Estimated by a model fitted to DFT

GaSb(100) deposited on PbF2(110) was studied in ML-predicted r²SCAN+rVV10, where its W_sep equals 0.63 J/m2.

C2/c Pd5B2(100) on P3221 SiO2(10-10) was studied in ML-predicted r²SCAN+rVV10 (remark: this method failed a lab check: work of separation), where its W_sep equals 2.75 J/m2.